Estimates from a network trained on simulations for known or invented materials (not first-principles results).

ML-HSE06 + SOC gives the junction between GaP and Ga0.875Al0.125As grown on GaAs(001) (remark: this method failed a lab check) a conduction band discontinuity ΔEc (positive if higher in the second layer) of 0.06 eV.

ML-HSE06 + SOC predicts that the junction between In0.625Ga0.375As0.9375P0.0625 and ZnSe grown on GaSb(001) (remark: this method failed a lab check) has a conduction band discontinuity ΔEc (positive if higher in the second layer) of 0.64 eV.

ML-HSE06 + SOC gives the junction between AlSb and In0.25Al0.75As0.75Sb0.25 grown on In0.625Al0.375As(001) (remark: this method failed a lab check) a conduction band discontinuity ΔEc (positive if higher in the second layer) of -0.08 eV.

ML-HSE06 + SOC predicts that Al0.3125Ga0.6875As/Al0.875Ga0.125As0.875P0.125 on Al0.25Ga0.75P(001) (remark: this method failed a lab check) has a conduction band discontinuity ΔEc (positive if higher in the second layer) of -0.38 eV.

ML-HSE06 + SOC gives the junction between Ga0.5625In0.4375P and In0.125Al0.6875Ga0.1875As grown on Al0.75Ga0.25As(001) (remark: this method failed a lab check) a conduction band discontinuity ΔEc (positive if higher in the second layer) of 0.09 eV.

ML-HSE06 + SOC predicts that the junction between GaP0.375As0.625 and Al0.75Ga0.25As0.6875P0.3125 grown on GaAs(001) (remark: this method failed a lab check) has a conduction band discontinuity ΔEc (positive if higher in the second layer) of -0.13 eV.

ML-HSE06 + SOC gives the junction between InAs and In0.9375Al0.0625As0.75P0.25 grown on AlSb(001) (remark: this method failed a lab check) a conduction band discontinuity ΔEc (positive if higher in the second layer) of 0.19 eV.

ML-HSE06 + SOC gives In0.25Ga0.75As0.0625P0.9375/Al0.25Ga0.75As on GaAs(001) (remark: this method failed a lab check) a conduction band discontinuity ΔEc (positive if higher in the second layer) of -0.06 eV.

ML-HSE06 + SOC predicts that the junction between Ga0.25Al0.75N and In0.1875Al0.5Ga0.3125N grown on AlAs(0001) (remark: this method failed a lab check) has a conduction band discontinuity ΔEc (positive if higher in the second layer) of -0.80 eV.

ML-HSE06 + SOC predicts that the junction between Ga0.8125Al0.1875As and In0.875Al0.125As0.1875P0.8125 grown on InP(001) (remark: this method failed a lab check) has a conduction band discontinuity ΔEc (positive if higher in the second layer) of 0.01 eV.

ML-HSE06 + SOC predicts that the junction between Ga0.5625In0.4375As and In0.0625Al0.9375As0.5Sb0.5 grown on GaAs(001) (remark: this method failed a lab check) has a conduction band discontinuity ΔEc (positive if higher in the second layer) of 0.41 eV.

ML-HSE06 + SOC gives InP/In0.25Al0.75As0.6875Sb0.3125 on InP(001) (remark: this method failed a lab check) a conduction band discontinuity ΔEc (positive if higher in the second layer) of 0.66 eV.

ML-HSE06 + SOC gives the junction between In0.25Ga0.75As0.125P0.875 and Ga0.6875In0.3125P grown on GaAs(001) (remark: this method failed a lab check) a conduction band discontinuity ΔEc (positive if higher in the second layer) of 0.02 eV.

ML-HSE06 + SOC predicts that the junction between Al0.6875Ga0.3125As0.5P0.5 and Ga0.4375In0.5625P grown on Al0.375Ga0.625As(001) (remark: this method failed a lab check) has a conduction band discontinuity ΔEc (positive if higher in the second layer) of 0.06 eV.

ML-HSE06 + SOC predicts that the junction between Ge and Ge0.59375Si0.40625 grown on Ge0.9Sn0.1(110) (remark: this method failed a lab check) has a conduction band discontinuity ΔEc (positive if higher in the second layer) of 0.00 eV.

ML-HSE06 + SOC predicts that Hg0.5625Cd0.0625Mg0.375Te/CdTe on CdTe(001) (remark: this method failed a lab check) has a conduction band discontinuity ΔEc (positive if higher in the second layer) of 0.35 eV.